# Properties predicted by machine learning for real and hypothetical materials (not first-principles results)

yttrium magnesium telluride (Y2MgTe4) in Pnma by ML-DFT-r2SCAN -> average electron effective mass 0.59 m₀
mercury magnesium sulfide (Hg5MgS6) in P31m, (10-10) facet by ML-DFT-r2SCAN -> ionisation energy 5.92 eV
NaCl(100)/CuBS2(103) by ML-r2SCAN+rVV10 with HSE06 band edges -> valence band offset of NaCl with respect to CuBS2 -2.36 eV
Ga2MgP2O in Pmn21, carriers: holes by ML-HSE06 with spin-orbit coupling where it matters, averaged at 300 K -> ⟨m_h*⟩ (HSE06) 0.54 m₀